Estimated by a model fitted to DFT

We ran estimated r2SCAN+rVV10 on a film of P6$_{2}$22 NbGe$_{2}$(0001) on I4$_{1}$/amd ThCl$_{4}$(101) (remark: this method failed a lab check: work of separation) and found that its interfacial work of separation is 0.71 J/m2. When a film of Pm$\bar{3}$m Sc$_{3}$InN(100) on Pm$\bar{3}$m MgPd(110) is calculated with estimated r2SCAN+rVV10, the interfacial work of separation is 2.51 J/m2. When C2221 Y3TaO7(010) on Pm-3m K3OI(100) is calculated with estimated r2SCAN+rVV10, the interfacial work of separation is 1.41 J/m2. We ran estimated r2SCAN+rVV10 on a film of I4/mcm CuAl$_{2}$(110) on Fm$\bar{3}$m VH$_{2}$(110) and found that its interfacial work of separation is 2.35 J/m2. When a film of Fm$\bar{3}$m NbC(100) on I4/mmm KrF$_{2}$(112) is calculated with estimated r2SCAN+rVV10 (remark: this method failed a lab check: work of separation), the interfacial work of separation is 2.79 J/m2. When a film of P6$_{3}$/mmc NbSe$_{2}$(0001) on I$\bar{4}$2d CuBS$_{2}$(110) is calculated with estimated r2SCAN+rVV10 (remark: this method failed a lab check: work of separation), the interfacial work of separation is 0.3 J/m2. We ran estimated r2SCAN+rVV10 on a film of Pm$\bar{3}$m ScAl$_{3}$(110) on Fm$\bar{3}$m Na$_{2}$Te(110) (remark: this method failed a lab check: work of separation) and found that its interfacial work of separation is 0.72 J/m2. We ran estimated r2SCAN+rVV10 on P6/mmm ScB2(10-11) on Pnnm RuSb2(110) (remark: this method failed a lab check: work of separation) and found that its interfacial work of separation is 2.23 J/m2. We ran estimated r2SCAN+rVV10 on a film of Pm$\bar{3}$m HoTl(110) on Pnma Nb$_{2}$C(100) and found that its interfacial work of separation is 3.11 J/m2. When a film of Fm$\bar{3}$m Co$_{2}$MnGe(110) on Fd$\bar{3}$m PrPt$_{2}$(100) is calculated with estimated r2SCAN+rVV10, the interfacial work of separation is 3.21 J/m2. We ran estimated r2SCAN+rVV10 on a film of P$\bar{3}$m1 Ni$_{2}$In$_{3}$(0001) on Pm$\bar{3}$m LaZn(110) and found that its interfacial work of separation is 2.21 J/m2. When Co(0001) in contact with anti-CdI2-type Nb$_{2}$C(0001) is calculated with estimated r2SCAN+rVV10 (remark: this method has passed no lab check, and failed one on pairs that react), the interfacial work of separation is 5.18 J/m2. We ran estimated r2SCAN+rVV10 on Pnma IrSi(011) on Pnma YAlO3(001) (remark: this method failed a lab check: work of separation) and found that its interfacial work of separation is 1.98 J/m2. When a film of F$\bar{4}$3m NiMnSb(100) on Im$\bar{3}$m Fe(110) is calculated with estimated r2SCAN+rVV10, the interfacial work of separation is 3.63 J/m2. When a film of P4/mmm TaRu(111) on Pm$\bar{3}$m ScPd$_{3}$(110) is calculated with estimated r2SCAN+rVV10, the interfacial work of separation is 4.71 J/m2. We ran estimated r2SCAN+rVV10 on a film of Cmc2$_{1}$ Sr$_{2}$Nb$_{2}$O$_{7}$(010) on Pca2$_{1}$ HfO$_{2}$(110) and found that its interfacial work of separation is 1.5 J/m2. When a film of Fd$\bar{3}$m ZrW$_{2}$(100) on F$\bar{4}$3m TiPtGe(100) is calculated with estimated r2SCAN+rVV10 (remark: this method failed a lab check: work of separation), the interfacial work of separation is 4.35 J/m2. When a film of Fm$\bar{3}$m Ag(100) on Pm$\bar{3}$m HoTl(110) is calculated with estimated r2SCAN+rVV10, the interfacial work of separation is 1.96 J/m2. We ran estimated r2SCAN+rVV10 on P63/mmc Lu(0001) on Fd-3m YIr2(110) and found that its interfacial work of separation is 4.37 J/m2. We ran estimated r2SCAN+rVV10 on a film of P6$_{3}$/mmc Tc(10$\bar{1}$0) on R$\bar{3}$m RbSmSe$_{2}$(10$\bar{1}$4) (remark: this method failed a lab check: work of separation) and found that its interfacial work of separation is 1.56 J/m2. When a film of Im$\bar{3}$m K(111) on P6$_{3}$/mmc Tb(10$\bar{1}$1) is calculated with estimated r2SCAN+rVV10, the interfacial work of separation is 0.52 J/m2. When a film of P6/mmm TiB$_{2}$(0001) on Fddd TiGe$_{2}$(010) is calculated with estimated r2SCAN+rVV10, the interfacial work of separation is 4.45 J/m2. When a film of R$\bar{3}$c Ni$_{3}$C(11$\bar{2}$3) on P6/mmm YB$_{2}$(10$\bar{1}$1) is calculated with estimated r2SCAN+rVV10, the interfacial work of separation is 3.65 J/m2. When I-4 ZnAl2Te4(100) on I4/mmm Rb2HgO2(001) is calculated with estimated r2SCAN+rVV10, the interfacial work of separation is 0.2 J/m2. When R-3c LaCuO3(11-20) on Pnma Ru2Si(010) is calculated with estimated r2SCAN+rVV10, the interfacial work of separation is 3.27 J/m2. We ran estimated r2SCAN+rVV10 on a film of I4$_{1}$/amd WB(112) on F$\bar{4}$3m ScAuSn(100) (remark: this method failed a lab check: work of separation) and found that its interfacial work of separation is 2.57 J/m2. We ran estimated r2SCAN+rVV10 on P21/m ZrTe3(001) on Pnma TiB(101) and found that its interfacial work of separation is 2.77 J/m2. We ran estimated r2SCAN+rVV10 on P-31c Ti3O(10-11) on I4/mmm Sr2ZnN2(110) (remark: this method failed a lab check: work of separation) and found that its interfacial work of separation is 2.52 J/m2. We ran estimated r2SCAN+rVV10 on a film of Pm$\bar{3}$n W(100) on Pm$\bar{3}$n Nb$_{3}$Te(110) and found that its interfacial work of separation is 5.68 J/m2. We ran estimated r2SCAN+rVV10 on Pnma PdSi(111) on Pm-3m AuZn(110) and found that its interfacial work of separation is 2.25 J/m2. When a film of I4$_{1}$/amd ScVO$_{4}$(101) on F$\bar{4}$3m GaP(110) is calculated with estimated r2SCAN+rVV10, the interfacial work of separation is 0.57 J/m2. When a film of Pm$\bar{3}$m YPd$_{3}$(110) on P4$_{2}$/mnm SnO$_{2}$(110) is calculated with estimated r2SCAN+rVV10 (remark: this method failed a lab check: work of separation), the interfacial work of separation is 2.31 J/m2.